Surrogate-model predictions for possibly hypothetical materials (not first-principles results):

Crystal & Space group & Theory & Result \\
\hline
VMo24C7 & Fm-3m & ML-DFT (r2SCAN) & widest phonon gap 164 cm-1 \\
Mg6VZn3 & P63mc, #186 & ML-DFT (r2SCAN) & states at Fermi level 0.33 per eV per atom \\